Estimates for ideal, clean interfaces

Q: What does ML-estimated r²SCAN+rVV10 give for Fm-3m Rh2P(100) on Fm-3m CdO(100) (remark: this method failed a lab check: work of separation)?
A: The work of separation is 1.88 J/m².

Q: What does ML-estimated r²SCAN+rVV10 give for Fm-3m HfN(100) on P41212 SiO2(001) (remark: this method failed a lab check: work of separation)?
A: The work of separation is 2.17 J/m².

Q: What does ML-estimated r²SCAN+rVV10 give for an Ir(100)/Mo₂N(001) stack?
A: The work of separation is 4.77 J/m².

Task: estimate the ML-estimated r²SCAN+rVV10 result for an Ir₃Si(110)/Fe₄N(100) stack.
Answer: work of separation 6.91 J/m²

Q: What does ML-estimated r²SCAN+rVV10 give for a ZnGa₂O₄(100)/LaOF(100) stack?
A: The work of separation is 1.5 J/m².

Task: estimate the ML-estimated r²SCAN+rVV10 result for a NbAs(001)/ScTaO₄(010) stack (remark: this method failed a lab check: work of separation).
Answer: work of separation 2.4 J/m²

Q: What does ML-estimated r²SCAN+rVV10 give for a La₃TaO₇(110)/AlAs(111)B stack?
A: The work of separation is 2.17 J/m².

Q: What does ML-estimated r²SCAN+rVV10 give for Cu(111) in contact with Ni₂Si(100) (remark: this method has passed no lab check, and failed one on pairs that react)?
A: The work of separation is 3.12 J/m².

Task: estimate the ML-estimated r²SCAN+rVV10 result for a MnPt(001)/MnAs(10-10) stack.
Answer: work of separation 2.52 J/m²

Task: estimate the ML-estimated r²SCAN+rVV10 result for a TiRe(110)/ThN(111) stack.
Answer: work of separation 3.83 J/m²

Task: estimate the ML-estimated r²SCAN+rVV10 result for K(110) in contact with LiYF₄(101) (remark: this method failed a lab check: a work of adhesion's change between two substrates).
Answer: work of separation 0.42 J/m²

Task: estimate the ML-estimated r²SCAN+rVV10 result for a TaSi₂(0001)/MnPt(001) stack.
Answer: work of separation 4.01 J/m²

Task: estimate the ML-estimated r²SCAN+rVV10 result for a ThN(100)/MnPS₃(001) stack (remark: this method failed a lab check: work of separation).
Answer: work of separation 1.41 J/m²

Task: estimate the ML-estimated r²SCAN+rVV10 result for a Na(110)/Cu₂HgSiTe₄(110) stack (remark: this method failed a lab check: work of separation).
Answer: work of separation 1.3 J/m²

Q: What does ML-estimated r²SCAN+rVV10 give for an AlSb(100)/AgGaSe₂(101) stack?
A: The work of separation is 1.16 J/m².

Q: What does ML-estimated r²SCAN+rVV10 give for an Ag(100)/Pt₃Ge(101) stack?
A: The work of separation is 2.57 J/m².

Q: What does ML-estimated r²SCAN+rVV10 give for a TmTl(100)/Ru(0001) stack?
A: The work of separation is 3.82 J/m².

Q: What does ML-estimated r²SCAN+rVV10 give for a LaSb(100)/Rb₂HgO₂(001) stack (remark: this method failed a lab check: work of separation)?
A: The work of separation is 0.2 J/m².

Task: estimate the ML-estimated r²SCAN+rVV10 result for Cu(111) on BeO(10−10) (wurtzite structure) (remark: this method failed a lab check: a work of adhesion's change between two substrates).
Answer: work of separation 0.67 J/m²

Task: estimate the ML-estimated r²SCAN+rVV10 result for a MoSi₂(001)/PdS(001) stack (remark: this method failed a lab check: work of separation).
Answer: work of separation 2.21 J/m²

Task: estimate the ML-estimated r²SCAN+rVV10 result for a LaMg₂(110)/TiS₃(001) stack (remark: this method failed a lab check: work of separation).
Answer: work of separation 2.17 J/m²

Task: estimate the ML-estimated r²SCAN+rVV10 result for a hexagonal Co(10-11)/Ni₃Si(110) stack.
Answer: work of separation 4.43 J/m²

Q: What does ML-estimated r²SCAN+rVV10 give for a NiSb₂(101)/FeSi(110) stack (remark: this method failed a lab check: work of separation)?
A: The work of separation is 2.12 J/m².

Task: estimate the ML-estimated r²SCAN+rVV10 result for Pm-3m ScPt(110) on Fm-3m Cs2GeF6(110) (remark: this method failed a lab check: work of separation).
Answer: work of separation 0.78 J/m²

Task: estimate the ML-estimated r²SCAN+rVV10 result for a LiGa(111)/Bi₂GeTe₄(0001) stack (remark: this method failed a lab check: work of separation).
Answer: work of separation 0.69 J/m²

Q: What does ML-estimated r²SCAN+rVV10 give for a Ni₂Si(100)/ThTe(110) stack?
A: The work of separation is 2.95 J/m².

Task: estimate the ML-estimated r²SCAN+rVV10 result for Pnnm RuAs2(010) on Fddd Ag2SeO4(001).
Answer: work of separation 1.47 J/m²

Q: What does ML-estimated r²SCAN+rVV10 give for Nb(110) in contact with Li₂CO₃(001) (remark: this method failed a lab check: a work of adhesion's change between two substrates)?
A: The work of separation is 0.48 J/m².

Task: estimate the ML-estimated r²SCAN+rVV10 result for a Ta₂AlC(0001)/AuZn(110) stack.
Answer: work of separation 4.02 J/m²

Q: What does ML-estimated r²SCAN+rVV10 give for a Ni₂B(110)/LaCd(111) stack?
A: The work of separation is 3.27 J/m².

Q: What does ML-estimated r²SCAN+rVV10 give for a ZnGa₂O₄(110)/Pb₂ZrTiO₆(100) [perovskite (110)] stack?
A: The work of separation is 2.83 J/m².

Q: What does ML-estimated r²SCAN+rVV10 give for a V₃Si(110)/V₃Sb(110) stack?
A: The work of separation is 6.57 J/m².